Estimates for ideal, clean interfaces

1. P42/mnm MoO2(001) on Pm-3m Ni3Si(100): ML-estimated r2SCAN+rVV10 separation work 2.79 J/m^2
2. FeRh (100) [Pm3̄m] on KCl (110) [Fm3̄m]: ML-estimated r2SCAN+rVV10 (remark: this method failed a lab check: work of separation) separation work 0.88 J/m^2
3. PbWO₄ (101) covered by Pt (001): ML-estimated r2SCAN+rVV10 (remark: this method failed a lab check: a work of adhesion's change between two substrates) ideal work of separation (W_sep) 0.85 J/m^2
4. TiRe (111) [Pm3̄m] on Mo (111) [Im3̄m]: ML-estimated r2SCAN+rVV10 separation work 7.94 J/m^2
5. La₂SiO₅ (1̄01) covered by Cr (110): ML-estimated r2SCAN+rVV10 (remark: this method failed a lab check: a work of adhesion's change between two substrates) ideal work of separation (W_sep) 1.46 J/m^2
6. Nb (110) [Im3̄m] on ScPt (110) [Pm3̄m]: ML-estimated r2SCAN+rVV10 separation work 3.64 J/m^2
7. Pt₃Ge (112) [I4/mcm] on ScGe (111) [Cmcm]: ML-estimated r2SCAN+rVV10 separation work 3.12 J/m^2
8. RbO (001) [Immm] on BaZrO₃ (110) [Pm3̄m]: ML-estimated r2SCAN+rVV10 separation work 0.34 J/m^2
9. P-3m1 La2O3(0001) on P-31m SrSb2O6(10-11): ML-estimated r2SCAN+rVV10 separation work 1.53 J/m^2
10. K₃Sb (101̄0) [P6₃/mmc] on Sb₂TeSe₂ (0001) [R3m]: ML-estimated r2SCAN+rVV10 separation work 0.33 J/m^2
11. CaF₂ (111) [Fm3̄m] on Na₂S (111) [Fm3̄m]: ML-estimated r2SCAN+rVV10 separation work 0.32 J/m^2
12. KSmS₂ (101̄1) [R3̄m] on Cu₂ZnGeS₄ (110) [I4̄2m]: ML-estimated r2SCAN+rVV10 separation work 0.6 J/m^2
13. InTaO₄ (1̄11) covered by Rh (001): ML-estimated r2SCAN+rVV10 (remark: this method failed a lab check: a work of adhesion's change between two substrates) ideal work of separation (W_sep) 1.64 J/m^2
14. NaAlF₄ (010) [Cmcm] on WO₃ (001) [P4/nmm]: ML-estimated r2SCAN+rVV10 separation work 0.22 J/m^2
15. CdZnTe₂ (100) [P4̄m2] [zincblende (110)] on KBr (110) [Fm3̄m]: ML-estimated r2SCAN+rVV10 separation work 0.48 J/m^2
16. Co₂Al₉ (001) [P2₁/c] on Zn (0001) [P6₃/mmc]: ML-estimated r2SCAN+rVV10 separation work 1.97 J/m^2